In place of calculations or measurements, all entries below give a machine-learned model's estimate of what the named method would yield. Some random noise has been added.

We consider W at an interstitial site at the Si(110) face beneath a layer of Hf (hcp) (remark: an idealized interface), for which the ML-r2SCAN energy of segregation (dopant at the optimal interface site minus dopant in the semiconductor) is about -4.15 eV.
For the defect-defect binding energy for the Ti interstitial immediately neighbouring one W atom in an interstitial position in WS2 (P63/mmc) (remark: all defects neutral), the ML-HSE06 value is 1.4 eV.
The binding energy (cost of moving the two defects far apart, all species neutral) for a complex of the Ga vacancy and a single Be atom replacing Zn at nearest-neighbour separation in InGaZnO4, according to ML-HSE06, is 0.5 eV.
The interface segregation energy for the Na_i defect placed at the W-on-Si(111) interface (remark: an idealized interface), according to ML-r2SCAN, is -0.3 eV.
For a single Au interstitial placed at the YNi-on-Si(001) interface (remark: an idealized interface), the ML-r2SCAN best-site segregation energy (interface minus semiconductor interior) is about -3.25 eV.
For a defect pair in rutile TiO2 with the Sb-on-O substitution next to S at an interstitial site (remark: all defects neutral), the defect-defect binding energy expected from ML-HSE06 is 1.9 eV.
The short answer is that the ML-r2SCAN+rVV10 relaxed interfacial work of separation for the Cr(110)/CrB-type NbB(111) stack with F at a dose of 1.3e15 cm^-2 between the layers (remark: this method has passed no lab check, and failed one on pairs that react) is about 1.00 J/m².
Within the ML-r2SCAN approximation, the work of separation for Mg(0001) on LiF(110) (rock salt structure) with N at a coverage of 0.33 ML where the two meet (remark: not checked against measurements) takes the value 1.07 J/m2.
Within the ML-HSE06 approximation, the neutral-interstitial binding energy for the complex formed when interstitial vanadium joins a vacancy with four Se on neighbouring lattice sites in silicon takes the value about 0.3 eV.
The ML-r2SCAN result for the interface segregation energy of amorphous Hf0.9Si0.1O1.45N0.36 on SiGe(001) with the F_i defect at the interface (remark: an idealized interface; a learned potential made the glass) is about -2.2 eV.
Modelling the dopant-decorated vacancy GeBi2V in silicon (remark: all defects neutral) with ML-HSE06, one finds that the total binding energy is 4.42 eV.
